Every entry in this file is a machine-learned estimate of what the listed functional would return, not a calculated or measured result. Some random noise has been added.

ML-predicted HSE06 predicts the neutral-pair binding energy for the first-neighbour pair formed by Na on a host lattice site and Mg on a host lattice site in Si to be about 2.1 eV.
ML-predicted r2SCAN | one Cl atom in an interstitial position at the junction of Pd5B2 and Si(111) (remark: an idealized interface) | segregation energy (negative when the best interface site is more stable than a site inside the semiconductor) | -3.3 eV
With the ML-predicted HSE06 functional, the interstitial binding energy (relative to the existing neutral cluster and a distant neutral interstitial, positive if bound) for an extra Cu atom between lattice sites trapped by the dopant-decorated vacancy As4V in Ge works out to about 2.8 eV.
The dopant segregation energy (positive if the dopant prefers the semiconductor interior to every interface site) obtained with ML-predicted r2SCAN for the As-on-Si substitution placed at the Cr3Si-on-SiGe(001) interface (remark: an idealized interface) is -0.5 eV.
The ML-predicted r2SCAN data give the segregation energy (best interface site versus semiconductor bulk, negative values favour pile-up) for the amorphous AlO1.29N0.14/Si(001) heterointerface hosting an extra Sc atom between lattice sites (remark: an idealized interface; a learned potential made the glass) as about -2.29 eV.
In ML-predicted r2SCAN, the work of separation associated with the Ag(111)/calcium hexaboride-type YB6(111) boundary decorated with C at an areal density of 4.6 nm^-2 (remark: not checked against measurements) is 1.0 J/m2.
When the 1NN complex of H at a site normally held by Ge with the Co-on-Ge substitution in SiGe, ordered as zinc blende (the real alloy is random) (remark: all defects neutral) is treated with ML-predicted HSE06, the pair binding energy is 0.4 eV.
